Neural-network predictions for materials that may not exist

formula	method	remark	work of separation [J/m²]
film of tantalum(110) (Im-3m) on titanium digermanide (001) (Fddd), lattice match 4	ML-r²SCAN+rVV10	this method failed a lab check	4.35
film of tin monoxide (001) (P4/nmm) on barium orthovanadate (0001) (R-3m)	ML-r²SCAN+rVV10	this method failed a lab check	0.23
film of cobalt(0001) (P63/mmc) on YGe(001) (Cmcm)	ML-r²SCAN+rVV10	this method failed a lab check	2.69
film of gold(100) (Fm-3m) on barium triselenide (100) (P-421m)	ML-r²SCAN+rVV10	this method failed a lab check	1.05
film of germanium monosulfide (001) (Pnma) on InGaAs2(001) (P-4m2) [zincblende (100)]	ML-r²SCAN+rVV10	this method failed a lab check	0.53
film of palladium(100) (Fm-3m) on LaAsTe(100) (Pnma)	ML-r²SCAN+rVV10	this method failed a lab check	2.23
film of HoTl(111) (Pm-3m) on iron monosilicide (100) (P213)	ML-r²SCAN+rVV10	this method failed a lab check	3.03
film of Ba2Nb5O9(001) (P4/mmm) on Zr2Cd(101) (I4/mcm)	ML-r²SCAN+rVV10	this method failed a lab check	2.15